Estimated by a model fitted to DFT

zinc-blende CdTe in F-43m, Cl on Te's site next to interstitial Cu
functional: ML-estimated HSE06
Eb (isolated defects minus complex) for Fermi level at the valence band maximum: -0.19 eV

zinc-blende GaP in F-43m, Cl on P's site next to a vacancy of Ga
functional: estimated HSE06
Eb (isolated defects minus complex) for neutral defects: 4.32 eV

diamond-cubic Ge, Bi_Ge–Cr_i center
functional: surrogate HSE06
Eb (isolated defects minus complex) for (Bi_Ge–Cr_i)^{+1} from Bi_Ge^{+1} + Cr_i^{0}: 0.21 eV

diamond cubic Si in Fd-3m, no. 227, Bi_Si–Co_i center
functional: ML-HSE06
Eb (isolated defects minus complex) for Fermi level at the conduction band minimum: 0.24 eV

monoclinic ZrHfO4 in Pc, no. 7, Ca_Hf–P_Hf center, ordered alloy structure
functional: ML-HSE06
Eb (isolated defects minus complex) for neutral defects: 3.98 eV

2H-WS2 in P6_3/mmc, no. 194, Fe_W–F_i center
functional: ML-HSE06
Eb (isolated defects minus complex) for (Fe_W–F_i)^{-1} from Fe_W^{0} + F_i^{-1}: 0.06 eV

sapphire (Al2O3), F_i–O_i center
functional: ML-predicted HSE06
Eb (isolated defects minus complex) for neutral defects: 0.76 eV

h-BN in P63/mmc, Ga on N's site next to interstitial H
functional: ML-predicted HSE06
Eb (isolated defects minus complex) for (Ga_N–H_i)^{-1} from Ga_N^{0} + H_i^{-1}: 2.35 eV